Output of a DFT surrogate (not calculations):

compound, symmetry, system, method, remark, trap level E_t − E_v (-/0) [eV]
Al2Se3, #169, substitutional N on the Al site (N_Al), ML-HSE06, further charges may be stable, 1.37
Sn4Nb2O9, P-3c1, Nb on Sn's site, ML-r2SCAN with HSE06 band edges, further charges may be stable, 1.70
HfNiSn, #216, substitutional N on the Sn site (N_Sn), ML-r2SCAN with HSE06 band edges, further charges may be stable, 0.24
ferroelectric orthorhombic ZrO2, -, substitutional Nb on the Zr site (Nb_Zr), ML-HSE06, further charges may be stable, 4.27
Ca2TiO4, #62, substitutional vanadium on the Ti site, ML-HSE06, further charges may be stable, 4.69
TaNbO5, #14, substitutional Si on the Nb site (Si_Nb), ML-r2SCAN with HSE06 band edges, further charges may be stable, 1.15
AgSbS2, C2/c, N on S's site, ML-HSE06, further charges may be stable, 0.36
Ba2MgWO6, Fm-3m, K on Ba's site, ML-r2SCAN with HSE06 band edges, further charges may be stable, 0.75
SrZn3TiN4, P21/m, Zn on Sr's site, ML-r2SCAN with HSE06 band edges, further charges may be stable, 2.43
MgAl2C2, #164, missing Mg atom (v_Mg), ML-HSE06, further charges may be stable, 0.00
KVB2O6, #36, K-on-vanadium antisite (K_V), ML-HSE06, further charges may be stable, 2.04
Be3HgTe4, #215, substitutional Li on the Be site (Li_Be), ML-r2SCAN+rVV10 with HSE06 band edges, further charges may be stable, 0.05
Cu2MoO4, #2, O self-interstitial (O_i), ML-r2SCAN with HSE06 band edges, further charges may be stable, 0.87
GaSb, #216, substitutional Ru on the Sb site (Ru_Sb), ML-r2SCAN+rVV10 with HSE06 band edges, further charges may be stable, 0.15
BeSiAsP, #24, substitutional Al on the Si site (Al_Si), ML-HSE06, further charges may be stable, 0.05
TiCoSb, F-43m, interstitial H, ML-r2SCAN with HSE06 band edges, further charges may be stable, 1.39
AgZn2InS4, #121, missing Ag atom (v_Ag), ML-r2SCAN+rVV10 with HSE06 band edges, further charges may be stable, 0.16
C15H14O5, #4, missing C atom (v_C), ML-r2SCAN+rVV10 with HSE06 band edges, further charges may be stable, 3.41
Ag2ZnSiSe4, Pmn21, Si vacancy, ML-HSE06, further charges may be stable, 0.98
KAgCeCl6, #163, missing Cl atom (v_Cl), ML-DD-RSH-CAM, further charges may be stable, 3.64
CuAu-ordered CuAlS2, -, substitutional Sc on the Al site (Sc_Al), ML-DD-RSH-CAM, further charges may be stable, 3.10
Ra2TiSi2O8, #100, substitutional In on the Si site (In_Si), ML-r2SCAN with HSE06 band edges, further charges may be stable, 1.66
IrP2, #14, substitutional Nb on the P site (Nb_P), ML-HSE06, further charges may be stable, 0.83
In2Ru2As2O9, Pbam, As on In's site, ML-HSE06, further charges may be stable, 1.65